Values estimated by a neural network for materials that may not exist (not simulated directly):

Within ML-r²SCAN, a-Si<sub>0.52</sub>Ba<sub>0.35</sub>B<sub>0.13</sub>O<sub>1.58</sub> (remark: a learned potential made the glass) is found to have a DC dielectric constant of 8.5.